Estimates, from a fitted model

For each compound: ML-estimated bulk modulus B [GPa]; ML-estimated room-temperature thermal conductivity [W/(m K)]; ML-estimated mean atomic volume [Å³]
SnYb₂S, 63, 8, 24.8
Pr₅Al₄C₅, 98, 5.0, 17.92
La₂Si₁.₈₅Ge₀.₁₅O₇, 122, 2.2, 13.27
CsAu₃, 41.1, 23, 27.1
In₁.₈Fe₀.₂O₃, 182, 5.7, 12.50
FeAsO, 146, 9, 12.22
P₄H₄BrNO₆, 18.3, 1.8, 13.39
Tb₂Ti₂Te₇, 40.0, 1.5, 28.1
Cs₂Nd₂Se₆Zr, 30.8, 0.61, 32.5
BiPt₂, 164, 11, 18.58
Co₀.₂₈₂₉Mn₀.₆₆₀₁Te, 36.6, 2.0, 24.8
MnCuN (F4̄3m, no. 216), 120, 7.6, 11.52
MnPtBi, 93, 14, 21.2
Er₂Sn₄As₆Zr, 67, 6.1, 23.3
K₅HfF₉, 32.2, 1.8, 17.80
CuBr₂O₆, 23.2, 2.1, 14.68
Ca0.34Mn0.66Cr2O4, 199, 5.0, 10.56
K₂Co₂S₃O₁₂, 41.0, 2.5, 13.20
Pt₀.₂₂Pd₀.₇₈Te₂, 64, 18, 24.1
K₀.₁Na₀.₉F, 45.6, 7.2, 13.18
LiCuO₂, 70, 9, 9.55
Ba₂EuBr₂F₄, 45.5, 1.2, 21.8
YSi₂AgO₆, 102, 2.0, 12.98
Rb₃EuFe₄SnAs₆, 34.1, 1.8, 25.1
Al₂Mg₀.₀₈Zn₀.₃₇Fe₀.₁₈Pb₀.₃₇O₄, 144, 3.4, 11.66
Sr0.9Ba0.1SiO3, 90, 2.0, 14.40
Er₂Sn₂Te₇ (Fd3̄m, no. 227), 35.6, 0.57, 31.8
BaZnAsCl, 43.5, 1.4, 25.9
CsCoBr3 (P63/mmc), 15.8, 0.74, 30.9
SrMnSi₂O₆, 93, 2.9, 12.26
MgCu(GeO₃)₂, 111, 5.2, 10.84
Y₃Co₅Al₁₉ (Cmcm, no. 63), 104, 26, 16.14